compound	space group	system	theory	surface energy γ [J/m²]
B15 Cu16 In1 Se32	I-4, #82	(001) facet	ML-r2SCAN	0.50
Ge1 Ru2 Te1	Pmc2₁, #26	(010) facet	ML-r2SCAN+rVV10	1.07
Cr1 H6 Na2 V1	Fm-3m, #225	(111) facet	ML-r2SCAN+rVV10	0.92
Mg1 Mn2 P6 S6 Se6	Pm, #6	(20-1) facet	ML-r2SCAN	0.16
LaTiNbO6	C2	(001) surface	ML-r2SCAN	1.06
Nb6MnRh	I4/mmm	(107) surface	ML-r2SCAN	2.39
Ba1 Br1 N1 Sr1	R-3m, #166	(0001) facet	ML-r2SCAN+rVV10	0.54
Cu2 S3 Y2	R-3m, #166	(01-12) facet	ML-r2SCAN	0.56
Rh6 Ru2 Sr6 Zn1	C2/m, #12	(10-1) facet	ML-r2SCAN	0.83
Li2MgUS4	P2/m	(001) surface	ML-r2SCAN+rVV10	0.58
Ir1 Nb12 Sn3	Pmmm, #47	(015) facet	ML-r2SCAN+rVV10	2.52
As7 Ge1 Hf4	Pm, #6	(100) facet	ML-r2SCAN	1.06
Eu1 In4 Ir1	Pmma, #51	(001) facet	ML-r2SCAN	0.87
C2 Ca1 Ti2	C2/m, #12	(101) facet	ML-r2SCAN	1.36
O8 Sr3 Ti3	Cmmm, #65	(221) facet	ML-r2SCAN	1.23
Mo1 N3 Sc1	P4mm, #99	(211) facet	ML-r2SCAN	0.78